# Surrogate-model predictions for real and hypothetical materials (not simulated directly)

compound & symmetry & case & theory & IP [eV] \\
\hline
tetragonal CaCdZn₂Se₄ & I-42m, No. 121 & (001)-oriented surface, from the bulk band edges & ML-HSE06 & 6.4 \\